Within ML-r²SCAN, ZnSe(001) covered by Hf2Au is found to have a γ_int of 0.2 J/m^2.

Within ML-r²SCAN, Ga3PtSi3 (Imm2) is found to have an ωp of 4.5 eV.

Within ML-r²SCAN, Ba2Y2In7H7O19 (P1) (remark: without LO-TO splitting) is found to have an ω_max(Γ) of 3122 cm^-1.

AlGaSb2(001) covered by WSi2 was studied in ML-r²SCAN, where its γ_int equals 1.9 J/m^2.

Within ML-r2SCAN with HSE06 band edges, GaN(0001) covered by Ca (remark: this method failed a lab check) is found to have a Schottky barrier to the conduction band of 0.7 eV.

Within ML-r²SCAN, ScNi5Ga7 (Imm2) is found to have a formation energy of -0.4 eV/atom.

CoB48As8 (Cm) was studied in ML-r²SCAN, where its estimated band gap Eg equals 0.7 eV.

Mg8Zn12Te3SeS16 (P-1) was studied in ML-r²SCAN, where its optical permittivity ε_opt equals 5.0.

the K3OI(110)/CuBSe2(101) heterojunction was studied in ML-r2SCAN+rVV10 with HSE06 band edges, where its valence band offset (K3OI relative to CuBSe2) equals 0.7 eV.

Sr3Zn2NiGe4As (I4mm) was studied in ML-r²SCAN, where its formation energy equals -0.6 eV/atom.

The Al_S + S_Al antisite pair in AlV4S8 (R3m) (charge: 0) was studied in ML-r²SCAN, where its close anti-site pair energy equals 4.9 eV.

CsNa3WO5 (P4mm) was studied in ML-r²SCAN, where its effective mass of a hole (m*h) equals 5 mₑ.

SbGaSe2 (Pmn21) was studied in ML-DD-r2SCANH with spin-orbit coupling, where its estimated band gap Eg equals 1.0 eV.

Within ML-r2SCAN+rVV10, without spin-orbit coupling, averaged at 300 K, over all directions, AlAsO3 (R-3) is found to have a direction-averaged hole mass of 1.2 mₑ.

In0.8125Ga0.1875P/InAs on In0.25Al0.75As(001) was studied in ML-HSE06 with spin–orbit coupling (remark: this method failed a lab check), where its conduction band offset (InAs relative to In0.8125Ga0.1875P) equals -0.5 eV.

Within ML-r²SCAN, NaI (Fm-3m) is found to have an optical permittivity ε_opt of 3.2.

Within ML-HSE06 with spin–orbit coupling, the interface of InAs1−xPx (x = 0.75) with AlAs1−xSbx (x = 0.4375) on a (001) In0.625Al0.375As substrate (remark: this method failed a lab check) is found to have a valence band offset (InAs0.25P0.75 relative to AlAs0.5625Sb0.4375) of -0.2 eV.

Within ML-r²SCAN, Ti10CrIn4PtN7 (C2) is found to have a room-temperature resistivity of 70 μΩ·cm.

Se15H12F3N3 (P-1) was studied in ML-r2SCAN+rVV10, where its effective mass of a hole (m*h) equals 2.0 mₑ.

Within ML-r²SCAN, a (101)-oriented surface of AuReO4 (Cmcm) is found to have an E_vac − E_VBM of 6.8 eV.

a-Si22Sb13Se39S26 was studied in ML-r2SCAN+D3 (remark: a learned potential made the glass), where its energy of formation (E_form) equals -0.4 eV/atom.

A (221)-oriented surface of In3C2 (P4/mmm) was studied in ML-r²SCAN, where its WF equals 3.9 eV.

Within ML-r2SCAN0, RbRaYWO6 (F-43m) is found to have an εs of 29.

bilayer Pd2SbTe2 was studied in ML-r2SCAN+rVV10 (remark: this method failed a lab check), where its ideal work of separation equals 0.59 J/m^2.